# Properties predicted by machine learning for real and hypothetical materials (not calculations)

Within ML-r2SCAN+rVV10, Ba₂AsF₇ [P2₁/c] is found to have a m*_DOS,h of 12.8 m₀.